Formula & Symmetry & System & Theory & Remark & Result \\
\hline
RbSrCl3 & R-3 & (8-3-52) surface & ML-r2SCAN+rVV10 & - & E_vac − E_VBM 6.80 eV \\
rhombohedral perovskite-type lanthanum aluminate (11−20)–platinum(111) interface & - & - & ML-r2SCAN+rVV10 with HSE06 band edges & - & n-type Schottky barrier 2.35 eV \\
1L palladium diselenide on a cobalt(0001) electrode & - & - & ML-r2SCAN+rVV10 with HSE06 band edges & this method failed a lab check & n-type Schottky barrier 1.05 eV \\
Zr77Ni23 glass & - & - & ML-r2SCAN & a learned potential made the glass & formation energy per atom (E_form) -0.10 eV atom⁻¹ \\
MnCoB2 & Pmmn, #59 & - & ML-r2SCAN & - & ΔE_f -0.31 eV atom⁻¹ \\
crystalline Ca3Ni on amorphous Al2O3 with 7 O/nm² between them & - & - & ML-r2SCAN & a learned potential made the glass & unrelaxed W_sep 2.39 J m⁻² \\
Ba4Ag2Ga & R-3m, #166 & - & ML-r2SCAN & - & room-temperature resistivity 105 micro-ohm cm \\
BaSm2Te4 & Pnma, #62 & - & ML-HSE06 & 4f levels left out & predicted band gap 1.35 eV \\
(40-1) C18H26N2Se2Sn surface & C2, #5 & from the bulk band edges & ML-r2SCAN & - & E_vac − E_VBM 5.12 eV \\
amorphous 29.9Ta2O5-40.3TiO2-29.9ZrO2 (mol%) & - & - & ML-r2SCAN+rVV10 & a learned potential made the glass & Young's modulus of elasticity 107 GPa \\
CsThSnSe3 & Cmcm & - & ML-r2SCAN & - & r2SCAN electronic dielectric constant 7.22 \\
(010) La4Sb2O9 surface & Pbam, #55 & - & ML-r2SCAN & - & E_vac − E_VBM 5.00 eV \\
amorphous Si37S41Se22 & - & - & ML-r2SCAN+D3 & a learned potential made the glass & formation energy per atom (ΔE_f) -0.51 eV atom⁻¹ \\
junction between AlAs0.25Sb0.75 and GaP0.375Sb0.625 on a (001) InP substrate & - & - & ML-HSE06 + SOC & this method failed a lab check & conduction band offset of the second layer with respect to the first layer -0.13 eV \\
Sr3CaRh4N8 & P-1, #2 & - & ML-r2SCAN & without LO-TO splitting & highest phonon wavenumber at q = 0 (without LO–TO splitting) 1243 cm⁻¹ \\
(001) Hf2GeSi surface & P21/m, #11 & - & ML-r2SCAN & - & E_surf 1.73 J m⁻² \\
Sc2FeSr2 & C2/m, #12 & - & ML-r2SCAN & - & predicted band gap 0.00 eV \\
Sc3SbTe2 & Immm, #71 & - & ML-r2SCAN & - & predicted band gap 0.00 eV \\
Ti3La/a-SiO2 interface & - & - & ML-r2SCAN & a learned potential made the glass & unrelaxed W_sep 2.50 J m⁻² \\
NbCoNiAl & F-43m, #216 & - & ML-r2SCAN, quasi-harmonic to first order & - & mean linear thermal expansion coefficient at room temperature from r2SCAN 8.3 ppm/K \\
Pt2Ga7 & R3m, #160 & - & ML-r2SCAN & - & ΔE_f -0.38 eV atom⁻¹ \\
Ca3Al3NbSi2O14 & P321 & interstitial H & ML-HSE06 & further charges may be stable & trap level E_t − E_v (+/0) 4.39 eV \\
amorphous B74Se19H7 at 2.212 g/cm³ & - & - & ML-r2SCAN & a learned potential made the glass & static dielectric constant 12.9 \\
Sr3O2 & Cmcm & - & ML-r2SCAN & without LO-TO splitting & highest phonon wavenumber at q = 0 (without LO–TO splitting) 371 cm⁻¹ \\
bilayer PtI2 & - & - & ML-r2SCAN+rVV10 & this method failed a lab check & separation work 0.313 J m⁻² \\
CaCrPb2O4 & Pmm2, #25 & - & ML-r2SCAN+U & - & ΔE_f -1.98 eV atom⁻¹ \\
Y3BiSe6 & R-3 & neutral Y vacancy, Y-rich & ML-r2SCAN & - & energy of formation 7.69 eV \\
MgV2Ir3 & P4/mmm & - & ML-PBEsol & - & ΔE_f -0.47 eV atom⁻¹ \\
ScNi2Ga/In2AsP(001) stack & - & - & ML-r2SCAN with HSE06 band edges & this method failed a lab check & n-type Schottky barrier -0.30 eV \\
Ba & Im-3m, #229 & isolated Co solute atom & ML-r2SCAN & - & solution energy E_sol (elemental solute reference) 1.29 eV \\
Be2(SO4)(OH)2 & C2/c, #15 & O monovacancy, in the growth that favours it most & ML-r2SCAN with HSE06 band edges & further charges may be stable & formation energy (E_F = E_g/2) 1.87 eV \\
In0.8125Al0.1875As/In0.5625Al0.4375As on In0.3125Al0.6875Sb(001) & - & - & ML-HSE06 + SOC & this method failed a lab check & valence band offset of the first layer with respect to the second layer 0.04 eV \\